Machine-learning estimates, not calculations

1. wurtzite gallium nitride in P6_3mc, Si_Ga-Li_i complex: ML-predicted HSE06 hybrid DFT complex binding energy for neutral pair from neutral constituents (energy cost of separating the pair) -0.5 eV
2. 4H-silicon carbide in P6_3mc, Mg_C-Cr_i complex: estimated HSE06 hybrid DFT (remark: shallow levels aren't counted) triple donor level (3+/2+) above Ev 0.13 eV